Estimates for ideal, clean interfaces

With surrogate r²SCAN+rVV10, we obtain for the Pb (001)/PdSi (011) interface (remark: this method has passed no lab check, and failed one on pairs that react) a work of separation of 1.35 J/m². With surrogate r²SCAN+rVV10, we obtain for I4/mmm HfH2(101) on P63/mmc K3As(0001) (remark: this method failed a lab check: work of separation) a work of separation of 0.45 J/m². With surrogate r²SCAN+rVV10, we obtain for the Mo3Ga (110)/Sc2O3 (110) interface (remark: this method failed a lab check: work of separation) a work of separation of 2.02 J/m². Calculations on the Zr2Ni (110)/MoP2 (010) interface with surrogate r²SCAN+rVV10 yield a work of separation of 3.98 J/m². With surrogate r²SCAN+rVV10, we obtain for the ScS (100)/cubic GeTe (100) interface (remark: this method failed a lab check: work of separation) a work of separation of 0.73 J/m². Calculations on the cubic La (100)/LaNi2 (100) interface with surrogate r²SCAN+rVV10 yield a work of separation of 2.56 J/m². With surrogate r²SCAN+rVV10, we obtain for the Sb (0001)/KLuS2 (10-14) interface (remark: this method failed a lab check: work of separation) a work of separation of 0.36 J/m². Calculations on the Nb3Sn (110)/TiSb2 (101) interface with surrogate r²SCAN+rVV10 yield a work of separation of 3.27 J/m². Calculations on the NiF2 (110)/Ge (100) interface with surrogate r²SCAN+rVV10 yield a work of separation of 0.79 J/m². Calculations on P6/mmm ThNi2(10-10) on P213 CoSi(100) with surrogate r²SCAN+rVV10 yield a work of separation of 3.85 J/m². Calculations on the Mo3B2 (110)/Gd2O3 (110) interface with surrogate r²SCAN+rVV10 (remark: this method failed a lab check: work of separation) yield a work of separation of 2.2 J/m². With surrogate r²SCAN+rVV10, we obtain for F-43m AlP(110) on I41/a SrMoO4(112) a work of separation of 0.73 J/m².